Surrogate-model predictions

We ran ML-HSE06 on substitutional Te on the O site adjacent to a single Ag atom replacing Hf in monoclinic HfO2 and found that its binding energy (positive if they attract) (Ag_Hf(-3) + Te_O(+2) → Ag_Hf–Te_O(-1)) is 3.1 eV.